Output of a DFT surrogate for possibly hypothetical materials

crystal & space group & system & functional & lattice thermal conductivity [W/(m·K)] \\
\hline
SnCu$_2$BaTe$_4$ & P3$_1$21 & at 300 K & ML-r²SCAN & 1.33 \\
Pb$_2$PtO$_5$ & Pbcn & at 300 K & ML-r2SCAN+U & 2.77 \\
ZnCaB$_2$O$_5$ & C2 & at 300 K & ML-r²SCAN & 3.31 \\
Ca3Mo2O9 & P-1 & at 300 K & ML-r²SCAN & 1.50 \\
SnCoCuO$_4$ & P4$_1$22 & at 300 K & ML-r2SCAN+U & 3.44 \\
CaMgGa2Cu2Te6 & Cm & at 300 K & ML-r2SCAN+rVV10 & 1.32 \\
TlFeMgO$_4$ & P4$_1$22 & at 300 K & ML-r2SCAN+U & 9.4 \\
AlSiS$_3$ & P$\bar{3}$1m & at 300 K & ML-r2SCAN+rVV10 & 13.0 \\